Machine-learning estimates, not calculations

At the surrogate r²SCAN+rVV10 level, HfB2 (0001) [P6/mmm] on top of CaTe (100) [Fm-3m] (remark: this method failed a lab check: work of separation) shows a W_sep of 1.5 J m⁻².